Surrogate-model predictions

crystal, method, remark, W_sep [J/m²]
P63/mmc NiSb(10-10) on P63/mmc C(0001), surrogate r2SCAN+rVV10, -, 0.3
Pnma Ni₂Si(100) grown on I4/mmm Ca₄As₂O(001), surrogate r2SCAN+rVV10, this method failed a lab check: work of separation, 2
Pnnm PtGe₂(110) grown on Fm3̄m Cu(100), surrogate r2SCAN+rVV10, -, 2.3
Cmcm Pd₃S(001) grown on Im3̄m Cs(100), surrogate r2SCAN+rVV10, -, 1.4
Pm3̄m CoGa(110) grown on I4₁/amd TiO₂(101), surrogate r2SCAN+rVV10, this method failed a lab check: work of separation, 0.7
P6₃/mcm Zr₅Ge₃(101̄0) grown on Pm3̄m VIr₃(100), surrogate r2SCAN+rVV10, -, 5.2
I4/mmm Y₂BiO₂(101) grown on I4/mmm TiAl₃(112), surrogate r2SCAN+rVV10, -, 1.3
P4/mmm FePt(001) grown on I4/mcm Pt₃Ge(112), surrogate r2SCAN+rVV10, -, 4.5
P4/mmm FePt(001) grown on Pnma SrSnO₃(001), surrogate r2SCAN+rVV10, this method failed a lab check: work of separation, 2.6
Fm-3m CoSi2(111) on I4/mcm Fe2B(101), surrogate r2SCAN+rVV10, -, 4
Fm-3m Tl2PtCl6(111) on P-3m1 MgI2(0001), surrogate r2SCAN+rVV10, -, 0.2
P6₃/mcm Ti₅Si₃(101̄0) grown on Pm3̄m AuZn(110), surrogate r2SCAN+rVV10, -, 3.5
F4̄3m GaAs(110) grown on F4̄3m HoNiSb(110), surrogate r2SCAN+rVV10, -, 1.3
Fd3̄m Bi₂Ir₂O₇(110) grown on P2/c ScTaO₄(110), surrogate r2SCAN+rVV10, this method failed a lab check: work of separation, 2.3
P6₃/mmc NiSb(101̄0) grown on Pmn2₁ Ag₃AsS₄(010), surrogate r2SCAN+rVV10, this method failed a lab check: work of separation, 0.5
Fm3̄m Pb(111) grown on C2/m As₂Te₃(001), surrogate r2SCAN+rVV10, this method failed a lab check: work of separation, 0.5
Pnma Ni₃B(010) grown on R3̄m SnSb₂Te₄(0001), surrogate r2SCAN+rVV10, this method failed a lab check: work of separation, 2.1
Im3̄m W(110) grown on Pbca ZnSb(001), surrogate r2SCAN+rVV10, this method failed a lab check: work of separation, 2.4
Pm3̄m NdCd(100) grown on Fd3̄m SrPd₂(100), surrogate r2SCAN+rVV10, -, 3
P4/nmm SmSF(001) on F-43m CuBr(110), surrogate r2SCAN+rVV10, -, 0.6
Fm-3m Pd(110) on Pnma Sb2S3(100), surrogate r2SCAN+rVV10, this method failed a lab check: work of separation, 2.2
Fm3̄m SrF₂(110) grown on R3̄m CaCN₂(112̄0), surrogate r2SCAN+rVV10, -, 0.8
Pnnm CuSe₂(101) grown on P6/mmm AlB₂(101̄2), surrogate r2SCAN+rVV10, -, 1.5
P63/mmc C(0001) on Pnma IrSi(101), surrogate r2SCAN+rVV10, -, 0.4
Im3̄m K(110) grown on P4/mbm Ta₃B₂(100), surrogate r2SCAN+rVV10, -, 0.9
I4/mmm NbGa₃(001) grown on P6₃mc MgTe(112̄0), surrogate r2SCAN+rVV10, this method failed a lab check: work of separation, 1
Fm-3m Ir(111) on P63/mmc PdTe(10-10), surrogate r2SCAN+rVV10, -, 2.3
Pm3̄m SrHg(110) grown on R3̄ CaSnO₃(101̄4), surrogate r2SCAN+rVV10, this method failed a lab check: work of separation, 1.7
Pm3̄m RbCaF₃(110) grown on I4̄2d AgInS₂(101), surrogate r2SCAN+rVV10, -, 0.9
P-31m Ta2N(10-10) on P42/mnm RuO2(100), surrogate r2SCAN+rVV10, -, 4.2
Cmcm SrSn(010) grown on Pm3̄m YPd₃(111), surrogate r2SCAN+rVV10, -, 1.6
Fm-3m Co(111) on Fm-3m HfB12(100), surrogate r2SCAN+rVV10, -, 4.6